Estimates, from a fitted model

Columns: ML-estimated high-frequency dielectric constant; ML-estimated highest zone-centre phonon frequency [cm⁻¹]; ML-estimated thermal conductivity κ [W/(m K)]
NdGa3(LaO3)4 (space group R32), 4.0 698 2.24
CBr, 3.6 1342 2.70
Al7Ga3SbP9, 8 452 14.5
CrAlSe2, 7.7 382 3.37
Hg0.84Cu0.16Cr2S4, 9 403 2.01
AgIr3Br10, 5.5 247 1.01
AlS (aluminum monosulfide), 5.9 478 11.6
Zn0.85Ca0.15SnP2, 10 367 3.54
CuP3 (space group Im-3), 13 495 6.3
PtBr2 (platinum(II) bromide) (space group C2/c), 5.9 252 3.59
B2Ti2O7, 4.1 1358 6.7
SmI2, 5.1 142 0.96
GaAs0.99Bi0.01, 11 270 24.1
Ce3Ni2S8, 10 352 1.44
Ge3(NdO3)4, 3.8 809 2.52
SnHgF6, 2.3 589 2.17
Er3GaPd2Se10, 10 264 1.04
Ca9Mg3As8, 7.5 280 2.47
In4Ti0.04Sn2.96O12, 4.2 750 4.47
Sr2Mg2Co12O22, 5.7 718 5.01
B2SeSn2Te4, 13 656 0.96
Sn2W3O8, 6.7 792 3.87
Cs5Fe3F14, 2.2 572 1.52
BiDyO3, 5.1 611 1.49
Cu2ZnSnS0.2Se3.8, 9 282 2.84
SrSiPbO5, 3.7 930 2.25
HfGeO3, 4.5 723 5.2
Ba9La2V6O27, 3.7 894 1.60
chalcopyrite MgAs2Ge, 10 314 8.3
FeRhO3, 9 645 11.2
NdGa0.18Fe0.82O3, 5.2 671 4.05
Tm6Si2Se3O10, 4.6 877 2.22